Surrogate-model predictions

compound & space group & system & functional & remark & result \\
\hline
ceria (ceric oxide) & - & I$_{O}$-C$_{i}$ associate & ML-HSE & shallow levels aren't counted & E$_{CBM}$ - E(+7/+5) 3.33 eV \\
anatase titanium(IV) oxide & - & interstitial Pt (Pt$_{i}$) diffusion, net charge +4 & estimated r²SCAN & - & migration barrier 1.85 eV \\
zinc-blende gallium monoarsenide & F$\bar{4}$3m, No. 216 & Re$_{Ga}$-Zn$_{Ga}$ associate & surrogate HSE & shallow levels aren't counted & E(+1/0) - E$_{VBM}$ 0.49 eV \\
rhombohedral lanthanum aluminium oxide & R$\bar{3}$c, No. 167 & Mo$_{Al}$-Ti$_{La}$ associate & ML-estimated HSE & shallow levels aren't counted & E(+2/+1) - E$_{VBM}$ 3.03 eV \\
wurtzite ZnO & P63mc & C on O's site next to a vacancy of O & estimated HSE & shallow levels aren't counted & E(+2/+1) - E$_{VBM}$ 1.18 eV \\
α-quartz germanium(IV) oxide & - & interstitial B (B$_{i}$) diffusion, singly positive & ML-r²SCAN & - & migration barrier 1.81 eV \\
In2O3 & Ia-3 & Re migration by the vacancy mechanism, bixbyite, on In's site, paired with a vacancy of In, charge +1 & ML-predicted HSE & - & migration barrier 3.31 eV \\
monoclinic zirconium(IV) oxide & - & Cl$_{O}$-Cu$_{Zr}$ associate & ML-estimated HSE & shallow levels aren't counted & E(+1/0) - E$_{VBM}$ 0.81 eV \\
alpha-aluminum(III) oxide & - & V$_{O}$-Ni$_{i}$ associate & surrogate HSE & shallow levels aren't counted & E(−1/−2) - E$_{VBM}$ 7.38 eV \\
baddeleyite-type hafnium(IV) oxide & - & Ca$_{Hf}$-Ni$_{i}$ associate & surrogate HSE & - & E$_{bind}$ (> 0 is attractive) for (Ca$_{Hf}$-Ni$_{i}$)′ formed from Ca$_{Hf}$′′ + Ni$_{i}^{•}$ 0.97 eV \\
tetragonal rutile tin(IV) oxide & - & Mg$_{Sn}$-H$_{i}$ associate & ML-predicted HSE & shallow levels aren't counted & E(0/−1) - E$_{VBM}$ 0.86 eV \\
fluorite-type calcium difluoride & - & diffusion of the Hf$_{Ca}$-V$_{Ca}$ complex, net charge 0 & estimated r²SCAN & - & migration barrier 2.94 eV \\
wurtzite gallium mononitride & P6$_{3}$mc, No. 186 & F$_{i}$-Ga$_{i}$ associate & ML-estimated HSE & - & E$_{bind}$ (> 0 is attractive) for Fermi level at the conduction band minimum 1.11 eV \\
InGaZnO4 & P2/m & Fe on Zn's site next to Ta on Zn's site, an ordered alloy & ML-HSE & shallow levels aren't counted & E$_{CBM}$ - E(+2/+1) 0.21 eV \\
Ga2O3 & C2/m & Ta migration by the interstitial mechanism, β-phase, charge +2 & ML-predicted r²SCAN & - & migration barrier 1.38 eV \\
4H-carborundum & - & Co$_{i}$-Ni$_{i}$ associate & ML-estimated HSE & - & E$_{bind}$ (> 0 is attractive) for (Co$_{i}$-Ni$_{i}$)$^{•••}$ formed from Co$_{i}^{••}$ + Ni$_{i}^{•}$ -0.51 eV \\
hafnium zirconate & Pc, No. 7 & Fe$_{Zr}$-V$_{Hf}$ associate, an ordered alloy & ML-estimated HSE & - & E$_{bind}$ (> 0 is attractive) for (Fe$_{Zr}$-V$_{Hf}$)′′′ formed from Fe$_{Zr}$′ + V$_{Hf}$′′ 0.12 eV \\
2H-WSe2 & P63/mmc & C on W's site next to Ta on W's site & surrogate HSE & - & E$_{bind}$ (> 0 is attractive) for (C$_{W}$-Ta$_{W}$)′ formed from C$_{W}^{×}$ + Ta$_{W}$′ 0.25 eV \\
bixbyite scandium sesquioxide & - & interstitial Co (Co$_{i}$) diffusion, singly positive & ML-estimated r²SCAN & - & migration barrier 1.24 eV \\
wurtzite aluminium nitride & - & C$_{N}$-Cl$_{i}$ associate & estimated HSE & shallow levels aren't counted & E$_{CBM}$ - E(+1/0) 4.42 eV \\
α-tin(II) oxide & P4/nmm, No. 129 & Sc$_{Sn}$-C$_{i}$ associate & ML-predicted HSE & - & E$_{bind}$ (> 0 is attractive) for (Sc$_{Sn}$-C$_{i}$)$^{•}$ formed from Sc$_{Sn}$′ + C$_{i}^{••}$ 1.11 eV \\
diamond-cubic germanium & - & Co$_{i}$-F$_{i}$ associate & ML-HSE & - & E$_{bind}$ (> 0 is attractive) for neutral pair from neutral constituents 1.26 eV \\
diamond cubic elemental silicon & - & Co$_{i}$-F$_{i}$ associate & ML-HSE & - & E$_{bind}$ (> 0 is attractive) for (Co$_{i}$-F$_{i}$)$^{×}$ formed from Co$_{i}^{•}$ + F$_{i}$′ 0.95 eV \\
zinc-blende cadmium(II) telluride & - & interstitial Be (Be$_{i}$) diffusion, net charge 0 & estimated HSE & - & migration barrier 0.66 eV \\